# Surrogate-model predictions for possibly hypothetical materials

Calculations on SiB2AsW4C16 [No. 8] with ML-r2SCAN yield an interband ε2 (3 eV) of 8.5. Calculations on Sr6InRu [No. 123] with ML-r2SCAN yield a mean field temperature of 104 K. Calculations on IrSbS [Pca21] with ML-r2SCAN yield a largest harvesting figure of 0.21 GPa. With ML-r2SCAN, we obtain for MnRh14Ge [No. 123] a spin polarisation at Fermi level of 7 %.